crystal  method  remark  electron tunneling barrier [eV]
Nd₂O₃ deposited on InP  ML-r²SCAN with hybrid band edges  a learned potential made the glass; this method failed a lab check; 4f levels left out  2.20
ZrN₀.₃₆S₁.₄₅ deposited on monolayer MoSe₂  ML-r²SCAN with hybrid band edges  a learned potential made the glass; this method failed a lab check  0.62
Ga₀.₆Hf₀.₄O₁.₇ deposited on 4H-SiC  ML-r²SCAN with hybrid band edges  a learned potential made the glass; this method failed a lab check  -0.08
amorphous Ba2Nb2O7 on Si  ML-r²SCAN with hybrid band edges  a learned potential made the glass; this method failed a lab check  1.08
La₀.₈Zr₀.₂O₁.₁₆N₀.₂₉ deposited on GaN  ML-r²SCAN with hybrid band edges  a learned potential made the glass; this method failed a lab check  1.14
Ga₀.₈Zr₀.₂O₁.₆ deposited on Si₃Ge  ML-r²SCAN with hybrid band edges  a learned potential made the glass; this method failed a lab check  0.15
Ho₂O₃ deposited on Si  ML-r²SCAN with hybrid band edges  a learned potential made the glass; this method failed a lab check; 4f levels left out  1.48
Zr₀.₁Hf₀.₉O₂ deposited on Ge  ML-r²SCAN with hybrid band edges  a learned potential made the glass; this method failed a lab check  2.63
amorphous Nb0.6Zr0.4O1.4N0.6 on GaN  ML-r²SCAN with hybrid band edges  a learned potential made the glass; this method failed a lab check  0.17
Zr₀.₉Al₀.₁O₁.₉₅ deposited on Si  ML-r²SCAN with hybrid band edges  a learned potential made the glass; this method failed a lab check  1.16
amorphous Si0.7Sc0.3O1.85 on monolayer WS2  ML-r²SCAN with hybrid band edges  a learned potential made the glass; this method failed a lab check  2.39
B₀.₆Al₀.₄O₁.₅ deposited on InGaSb₂  ML-r²SCAN with hybrid band edges  a learned potential made the glass; this method failed a lab check  4.34
Sc₂Ge₂O₇ deposited on InGaAs₂  ML-r²SCAN with hybrid band edges  a learned potential made the glass; this method failed a lab check  2.31
Ga₀.₉Sc₀.₁O₁.₅ deposited on GaSb  ML-r²SCAN with hybrid band edges  a learned potential made the glass; this method failed a lab check  0.27
amorphous B0.6Al0.4O1.5 on Ge  ML-r²SCAN with hybrid band edges  a learned potential made the glass; this method failed a lab check  4.23
Y₀.₇Ge₀.₃O₁.₆₅ deposited on GaAs  ML-r²SCAN with hybrid band edges  a learned potential made the glass; this method failed a lab check  1.66